Neural-network predictions (not calculations):

With ML-r2SCAN+U, we obtain for orthorhombic MnCo<sub>3</sub>As<sub>4</sub>O<sub>16</sub> (Cmmm, #65) (remark: without LO-TO splitting) a highest phonon wavenumber at q = 0 (without LO–TO splitting) of 883 cm^-1.
Calculations on amorphous Ni78Al22 oxide with ML-r2SCAN+rVV10 (remark: a learned potential made the glass) yield a ρ of 4.99 g/cm^3.
Calculations on Be incorporated on the Al sublattice in kappa-aluminum oxide with ML-r2SCAN with HSE06 band edges (remark: further charges may be stable) yield a (0/−) charge transition level above the VBM of 1.93 eV.
With ML-r²SCAN, we obtain for the chromium/aluminum arsenide (110) interface an interfacial energy γ of 1.83 J/m².
With ML-r²SCAN, we obtain for tetragonal Ta<sub>2</sub>VW<sub>5</sub> (I4/mmm, #139) a ρ(300 K) of 5.6 μΩ·cm.
With ML-r2SCAN+rVV10, we obtain for orthorhombic VSb<sub>3</sub>P<sub>3</sub>RuO<sub>20</sub> (Pnma, #62) a B<sub>0</sub> of 69 GPa.
With ML-r2SCAN+rVV10, we obtain for triclinic C<sub>12</sub>H<sub>13</sub>NO<sub>5</sub> (P-1, #2) an average electron effective mass of 7.2 mₑ.
With ML-HSE, we obtain for monoclinic Rb<sub>3</sub>Ac<sub>2</sub>AuS<sub>4</sub> (P2<sub>1</sub>/c, #14) a predicted band-gap energy of 1.87 eV.